# Learned estimates of DFT results for materials that may not exist (not first-principles results)

With ML-DFT (r2SCAN), we obtain for the (11-20) hexagonal In4Ir2La3 surface in P-6, No. 174 an E_surf of 1.00 J/m^2.
With ML-r2SCAN+rVV10, we obtain for the (013) orthorhombic Bi2Au6Sr surface in Immm, No. 71 an E_surf of 0.78 J/m^2.
With ML-DFT (r2SCAN), we obtain for the (111) monoclinic SrLa2O4 surface in C2/m, No. 12 an E_surf of 0.68 J/m^2.
With ML-DFT (r2SCAN), we obtain for the (114) tetragonal MnCu4Se4 surface in I-42m, No. 121 an E_surf of 0.39 J/m^2.
With ML-r2SCAN+U+rVV10, we obtain for the (101) alluaudite NaFe3P3O12 surface an E_surf of 0.89 J/m^2.
With ML-DFT (r2SCAN), we obtain for the (21-34) rhombohedral Zn3B3P3Se2O surface in R3m, No. 160 an E_surf of 0.80 J/m^2.
Calculations on the (111) tetragonal SrK3OF3 surface in P4/mmm, No. 123 with ML-DFT (r2SCAN) yield an E_surf of 0.37 J/m^2.
Calculations on the (201) surface of Fe3AlSi in P213 with ML-DFT (r2SCAN) yield an E_surf of 2.03 J/m^2.